The following values are all machine-learning estimates of the named functional's results, rather than calculations or measurements. Some random noise has been added.

We report the ML-estimated r²SCAN best-site segregation energy (interface minus semiconductor interior) for an extra manganese atom between lattice sites placed at the TaB2-on-Si (001) interface (remark: an idealized interface) as -2.5 eV.
Within the ML-estimated r²SCAN approximation, the dopant segregation energy for one tin atom in place of a host Si atom at an interface site in the ZrGe/SiGe (001) stack (remark: an idealized interface) takes the value -0.9 eV.
Applied to the interface between CuPd (110) and spinel-structured ZnGa2O4 (001) containing a sheet density of 2.9e14 sulfur atoms per cm² (remark: this method failed a lab check: a work of adhesion's change between two substrates), ML-estimated r2SCAN+rVV10 gives the work of separation (relaxed separated slabs minus the joined interface, per unit area, with the impurity on its preferred side) as about 0.89 J/m².
The pairing energy for neutral pair from neutral constituents (isolated defects minus complex) that ML-estimated HSE assigns to the Au_i-Br_Si complex in Si is 2.2 eV.
For Ag on Hf's site next to interstitial Mo in monoclinic HfO2 (P21/c), the ML-estimated HSE Eb (neutral defects, positive if bound) is 6.47 eV.
For the dopant segregation energy of the ScRh3/Si (001) interface with one cobalt atom in an interstitial position (remark: an idealized interface), ML-estimated r²SCAN yields -1.6 eV.
For the binding energy E_b for neutral defects (positive if bound) of the Ru_i-Mn_Ge associate in rutile germanium(IV) oxide, ML-estimated HSE yields 3.6 eV.
If you need the attachment energy (one extra neutral interstitial joining a neutral cluster, positive if bound) for Si containing the ruthenium interstitial attached to the dopant-decorated vacancy Be3V, ML-estimated HSE gives 2.59 eV.
Evaluating the dopant segregation energy (positive if the dopant prefers the semiconductor interior to every interface site) for one zinc atom in place of a host Si atom at the interface of TiB2 on Si (111) (remark: an idealized interface) with ML-estimated r²SCAN gives about -1.5 eV.
Result for an extra nitrogen atom between lattice sites attached to the NV cluster in diamond-cubic Ge (Fd-3m), ML-estimated HSE level, incremental binding energy (separate cluster and interstitial minus the combined complex, all neutral): 3.3 eV.
At the ML-estimated r²SCAN level, the segregation energy (final minus initial energy as the dopant leaves the semiconductor interior for the best interface site) for a substitutional germanium atom sitting between the Y5Ge3 film and the Si (001) surface (remark: an idealized interface) is 0.06 eV.
Using ML-estimated HSE, we find that the interstitial detachment energy (cost of moving the added interstitial far from the cluster, all species neutral) for the hydrogen interstitial held at a vacant site bordered by one Bi in substitutional positions in elemental silicon is about 2.1 eV.
The ML-estimated HSE functional places the binding energy (positive if they attract) (between neutral defects) for the Cd-Br pair (Cd_Zr–Br_O) in zircon (ZrSiO4) at 6.30 eV.
For the TiN (001)/TaN-terminated ε-Fe2N-structured Ta2N (11-21) interface after the addition of a sheet density of 1.4e15 titanium atoms per cm² (remark: this method has passed no lab check, and failed one on pairs that react), ML-estimated r2SCAN+rVV10 gives the work of adhesion (energy per area to part the interface into relaxed surfaces, leaving the impurity where the energy is lower) as 3.13 J/m².
Estimated binding energy Eb for neutral pair from neutral constituents (energy released on pairing) for the (Te_Se + Crᵢ) complex in 2H-Se₂W (ML-estimated HSE): -0.17 eV.
Our ML-estimated HSE estimate of the association energy for neutral defects (> 0 is attractive) for a complex of interstitial zirconium and a platinum-on-indium substitution in ZB indium(III) phosphide is 1.6 eV.
We consider Ag on Si's site next to S on Si's site in diamond cubic Si (Fd-3m), for which the ML-estimated HSE binding energy (positive if they attract) (between neutral defects) is about 2.3 eV.
With exchange and correlation described by ML-estimated r2SCAN+rVV10, the work of separation (relaxed separated slabs minus the joined interface, per unit area, with the impurity on its preferred side) for an interface holding hydrogen at 0.85 monolayer coverage between Cu (001) and ZrO2-terminated cubic perovskite-structured BaZrO3 (001) (remark: this method failed a lab check: a work of adhesion's change between two substrates) is 0.6 J/m².
